Source of all values: a machine-learned model estimating the named method's output, not calculations or measurements. Some random noise has been added.

The predicted interface segregation energy (lowest-energy interface site minus semiconductor bulk site) for Na at an interstitial site at the plane of contact between HfGe2 and Si(001) (remark: an idealized interface), using estimated r2SCAN, is about -1.2 eV.
Estimated sequential binding energy (energy with which the preformed neutral cluster holds one further neutral interstitial) for Si (Fd-3m) containing an extra Cu atom between lattice sites attached to the Bi4V cluster (estimated HSE06): 1.0 eV.
Estimated r2SCAN+rVV10 puts the film-substrate work of separation (including relaxation, with the impurity remaining on the surface where it is more stable) for the Os(0001)/delafossite-type PtCoO2(01-12) interface with F at 1/3 monolayer coverage (remark: this method has passed no lab check, and failed one on pairs that react) at 1.5 J/m².
For one P atom in place of a host Ge atom with the Mo interstitial as its nearest neighbour in Ge (Fd-3m), the neutral complex binding energy at the estimated HSE06 level of theory is 0.7 eV.
Within estimated HSE06, the defect binding energy (pair and separate parts all uncharged, positive means bound) for the Cl_i defect adjacent to the Sb_In substitutional defect in InGaAs2 (P-4m2) comes to about 0.2 eV.
Here the pair binding energy for an interstitial F atom adjacent to the Co interstitial in SiGe (F-43m) (remark: all defects neutral) is given by estimated HSE06 as 1.00 eV.
The estimated r2SCAN value of the energy of segregation (dopant at the optimal interface site minus dopant in the semiconductor) for an interface between TiSi2 and Ge(110) containing substitutional P (remark: an idealized interface) is about -1.11 eV.
This section concerns the first-neighbour pair formed by an extra S atom between lattice sites and H occupying one Sb site in zinc-blende GaSb, whose pair dissociation energy (energy needed to split the neutral pair into isolated neutral defects) in estimated HSE06 is 3.1 eV.
Next is Sn on a host lattice site where Yb3Ge5 meets Si(111) (remark: an idealized interface), where estimated r2SCAN puts the segregation energy per atom (most stable interface position minus a position inside the semiconductor) at -0.1 eV.
The estimated HSE06 value of the binding energy (energy released when two neutral defects form a neutral pair) for zinc-blende ZnTe with the Ti_i defect sitting right next to interstitial Cr is 2.30 eV.
The estimated HSE06 data give the pairwise binding energy for silicon containing one Ga atom in place of a host Si atom and an interstitial Zr atom as nearest neighbours (remark: all defects neutral) as 2.1 eV.
The estimated r2SCAN number for the relaxed adhesion energy (work per area to split the interface, minimized over which surface keeps the impurity) of Pd(001) on bixbyite-type Y2O3(110) with O at a coverage of 0.20 ML between them (remark: not checked against measurements) is about 1.29 J/m².
For the Cl interstitial at the interface of WNi4 on Si(001) (remark: an idealized interface), the segregation energy (energy change on moving the dopant from inside the semiconductor to its most stable interface site) expected from estimated r2SCAN is -3.01 eV.
Checked the estimated r2SCAN interface segregation energy (referenced to the dopant inside the semiconductor, negative if the best interface site attracts it) for an interstitial Li atom at the junction of ZrGe2 and Si(001) (remark: an idealized interface) and got -0.6 eV.
